Surrogate-model predictions

Within estimated r²SCAN+rVV10, the cubic HfW2 (100)/orthorhombic Ga (001) interface is found to have an interfacial work of separation of 4.01 J/m².
P-3m1 NiTe2(0001) on Fm-3m K2PtCl6(111) was studied in estimated r²SCAN+rVV10 (remark: this method failed a lab check: work of separation), where its interfacial work of separation equals 0.33 J/m².
P63/mmc CuS(0001) on P42/mnm TiO2(100) was studied in estimated r²SCAN+rVV10 (remark: this method failed a lab check: work of separation), where its interfacial work of separation equals 0.7 J/m².
Within estimated r²SCAN+rVV10, the cubic VN (100)/cubic MgCu2 (111) interface is found to have an interfacial work of separation of 1.93 J/m².